Approximate values from a learned model for possibly hypothetical materials (not calculations):

Crystal; Space group; Theory; Result
AuHfIn; F4̄3m; ML-HSE06; high-frequency dielectric constant 18.2
HfIn₂O₈Te; Cmmm; ML-HSE06; high-frequency dielectric constant 3.95
Ca2FBiO6; C2/m; ML-HSE06; high-frequency dielectric constant 3.73
InMo₃O₈Rb; P3m1; ML-r2SCAN+U; high-frequency dielectric constant 5.00
As₁₀Ca₃Ga₁₀Gd₂; C2/c; ML-HSE06; high-frequency dielectric constant 13.0
As₄HfS₈Sc₄Zr₃; P3; ML-r2SCAN and r2SCAN+rVV10; high-frequency dielectric constant 11.9
HK₂ORbSe₄W; P2₁/c; ML-HSE06; high-frequency dielectric constant 3.74
C32H30N2O8; P1; ML-HSE06; high-frequency dielectric constant 2.84
BiF₄Na; I4₁/a; ML-r2SCAN; high-frequency dielectric constant 2.74
ZrSn9S20; C2/m; ML-HSE06, on the structure from r2SCAN; ε_∞ (HSE06) 6.58
Te2MoSe2O5F20; P-1; ML-r2SCAN; r2SCAN high-frequency relative permittivity 2.24
AgMnPS4; P-1; ML-HSE06; high-frequency dielectric constant 5.57
CeS₈Th₃; I4/mmm; ML-r2SCAN and r2SCAN+rVV10; high-frequency dielectric constant 8.8
Sr12Ca2Cr3O23; R-3; ML-r2SCAN; r2SCAN high-frequency relative permittivity 5.25
F₆GeTi; Cc; ML-HSE06; high-frequency dielectric constant 2.50
Mn₂O₇Ta₂; Fd3̄m; ML-r2SCAN; r2SCAN high-frequency relative permittivity 5.34